crystal & functional & remark & total dielectric constant (electronic + ionic) \\
\hline
a-Si$_{0.67}$Zn$_{0.33}$O$_{x}$ & ML-r2SCAN & a learned potential made the glass & 5.80 \\
amorphous Si68Mg19P13 oxide & ML-r2SCAN & a learned potential made the glass & 4.72 \\